Estimates from a network trained on simulations for materials that may not exist:

| crystal | symmetry | method | remark | result |
|---|---|---|---|---|
| melt-quenched amorphous Al₄C₉₁Si₅ | - | ML-r2SCAN meta-GGA | a learned potential made the glass | per-atom formation energy 0.27 eV/atom |
| Cs2Mo4O13 | R3 | ML-r²SCAN+U | - | mh 12.2 m_0 |
| RuV₃Ti₂(112̄2) slab | No. 194 | ML-r2SCAN meta-GGA | - | work function φ 3.94 eV |
| HfThRbP₃ | No. 11 | ML-HSEsol | - | ΔEf -1.15 eV/atom |
| Al₄RuBa | No. 51 | ML-r2SCAN meta-GGA | - | elastic shear modulus 34.8 GPa |
| WVNa₅Se₈ | No. 5 | ML-r²SCAN+rVV10 | - | predicted Eg 0.97 eV |
| β-In0.5Ga1.5O3/β-AlIn0.25Ga0.75O3 on β-Al0.5In0.25Ga1.25O3(−201) | - | an ML model of a dielectric-dependent hybrid + spin-orbit coupling | this method failed a lab check | conduction band offset Ec(β-AlIn₀.₂₅Ga₀.₇₅O₃) − Ec(β-In₀.₅Ga₁.₅O₃) 0.74 eV |
| TeIn₂(100) slab | No. 225 | ML-r2SCAN meta-GGA | - | surface energy per unit area 0.23 J m-2 |